Surrogate-model predictions

We ran estimated r²SCAN+rVV10 on tantalum nitride (10-10) [P-6m2] grown on cubic terbium monotelluride (100) and found that its work per unit area to separate the interface into two free surfaces is 1.31 J/m^2.
When Fm-3m Al(110) on Pm-3n Nb3Au(110) is calculated with estimated r²SCAN+rVV10, the work per unit area to separate the interface into two free surfaces is 3.71 J/m^2.
When silica(101) [P4<sub>1</sub>2<sub>1</sub>2] grown on rhombohedral ZnPdF<sub>6</sub>(0001) is calculated with estimated r²SCAN+rVV10, the work per unit area to separate the interface into two free surfaces is 1.4 J/m^2.
When Ce(111) on Ta2O5(110) (B-type pentoxide structure) is calculated with estimated r²SCAN+rVV10 (remark: this method failed a lab check: a work of adhesion's change between two substrates), the reversible work per unit area to separate the interface into two free surfaces is 2.37 J/m^2.